| compound | symmetry | functional | plasma frequency [eV] |
|---|---|---|---|
| cubic Ga3Ge | Pm-3m, no. 221 | ML-DFT (r2SCAN) | 9.9 |